Machine-learning estimates, not calculations

Task: estimate the ML-estimated r2SCAN+rVV10 result for R-3m Ba3P2O8(0001) on R-3 NaBiO3(0001).
Answer: work per unit area to separate the interface into two free surfaces 1 J/m2

Q: What does ML-estimated r2SCAN+rVV10 give for LaRh2(100) on a SrRuO3(100) substrate?
A: The work per unit area to separate the interface into two free surfaces is 2.8 J/m2.

Task: estimate the ML-estimated r2SCAN+rVV10 result for C2/c Ta6S(10-1) on R-3m B6P(10-11) (remark: this method failed a lab check: work of separation).
Answer: work per unit area to separate the interface into two free surfaces 4.1 J/m2

Task: estimate the ML-estimated r2SCAN+rVV10 result for fcc Co(100) on a Mo3Si(100) substrate.
Answer: work per unit area to separate the interface into two free surfaces 4.9 J/m2

Task: estimate the ML-estimated r2SCAN+rVV10 result for Pm-3m Pd3Sn(110) on Pm-3m YMg(110).
Answer: work per unit area to separate the interface into two free surfaces 3.8 J/m2

Task: estimate the ML-estimated r2SCAN+rVV10 result for Cr3C2(100) on a Cu3VSe4(100) substrate (remark: this method failed a lab check: work of separation).
Answer: work per unit area to separate the interface into two free surfaces 2 J/m2

Q: What does ML-estimated r2SCAN+rVV10 give for Zr5Al3C(10-10) on a Mo3Te4(11-20) substrate?
A: The work per unit area to separate the interface into two free surfaces is 1.7 J/m2.

Task: estimate the ML-estimated r2SCAN+rVV10 result for R-3m B6P(0001) on R-3m NiCl2(0001).
Answer: work per unit area to separate the interface into two free surfaces 0.3 J/m2

Q: What does ML-estimated r2SCAN+rVV10 give for BaAg2(011) on a hexagonal MoTe2(0001) substrate (remark: this method failed a lab check: work of separation)?
A: The work per unit area to separate the interface into two free surfaces is 0.7 J/m2.

Q: What does ML-estimated r2SCAN+rVV10 give for Pmmn Cu3Al(001) on P63mc CdS(10-10) (remark: this method failed a lab check: work of separation)?
A: The work per unit area to separate the interface into two free surfaces is 1.1 J/m2.

Task: estimate the ML-estimated r2SCAN+rVV10 result for HfRu(110) on a LaCrO3(100) substrate (remark: this method failed a lab check: work of separation).
Answer: work per unit area to separate the interface into two free surfaces 3.1 J/m2

Task: estimate the ML-estimated r2SCAN+rVV10 result for Co2MnSn(100) on a ZnAl2O4(110) substrate (remark: this method failed a lab check: work of separation).
Answer: work per unit area to separate the interface into two free surfaces 1.9 J/m2